Neural-network predictions.

TcRu gate electrode on HfO$_{2}$ by ML-r²SCAN (remark: a learned potential made the glass) => unrelaxed work of separation 2.29 J/m²
ReZr gate electrode on SiO$_{2}$ by ML-r²SCAN (remark: a learned potential made the glass) => unrelaxed work of separation 2.60 J/m²
crystalline HfAlN$_{2}$ gate electrode on HfO$_{2}$ by ML-r²SCAN (remark: a learned potential made the glass) => unrelaxed work of separation 3.33 J/m²
crystalline TiAlN$_{2}$ gate electrode on HfO$_{2}$, interfacial oxygen 7 nm⁻² by ML-r²SCAN (remark: a learned potential made the glass) => unrelaxed work of separation 5.05 J/m²
SbY gate electrode on Al$_{2}$O$_{3}$ by ML-r²SCAN (remark: a learned potential made the glass) => unrelaxed work of separation 1.57 J/m²
AgPb gate electrode on HfO$_{2}$, interfacial oxygen 4.5 nm⁻² by ML-r²SCAN (remark: a learned potential made the glass) => unrelaxed work of separation 2.32 J/m²
BaZn gate electrode on HfSiO$_{4}$ by ML-r²SCAN (remark: a learned potential made the glass) => unrelaxed work of separation 2.18 J/m²
CaAg on amorphous HfSiO4 by ML-r²SCAN (remark: a learned potential made the glass) => unrelaxed work of separation 2.14 J/m²